Estimates, from a fitted model

ML-estimated enthalpy of formation ΔH_f [eV/at.]
Nb<sub>0.6</sub>Ta<sub>0.4</sub>B<sub>2</sub> | -0.72
Fe<sub>3</sub>Zn | -0.01
Ir<sub>0.093</sub>Al<sub>0.837</sub>B<sub>2</sub> | -0.19
P3<sub>1</sub>21 Te<sub>0.06</sub>Se<sub>0.94</sub> | 0.01
P<sub>2</sub>Te<sub>3</sub> | 0.04
Fddd Ni<sub>2</sub>Rh | -0.01
Cs<sub>6</sub>F<sub>4</sub>S<sub>2</sub> | -2.3
P21/c Sr5B6O14 | -3.1
AuHg<sub>2</sub> | -0.06
CrMg<sub>2</sub> | 0.08
Ag<sub>2</sub>ClO<sub>3</sub>Rb | -0.55
Ce5Co7IrPb4 | -0.41
Cl<sub>4</sub>Sn | -1.1
BaF<sub>7</sub>Sb | -3.1
AuCr<sub>2</sub> | 0.03
P6<sub>3</sub>/m Ga<sub>4</sub>La<sub>3</sub> | -0.67